a Fm-3m BaTe(100)/Fm-3m Ba2MgWO6(100) junction, lattice match 3 was studied in ML-r²SCAN+rVV10 with HSE06 band edges, where its valence-band edge of BaTe above that of Ba2MgWO6 equals 2.9 eV.
Within ML-r²SCAN+rVV10 with HSE06 band edges, a P4_2/nmc ZrO2(001)/P-3m1 BaMg2P2(0001) junction is found to have a valence-band edge of ZrO2 above that of BaMg2P2 of -3.9 eV.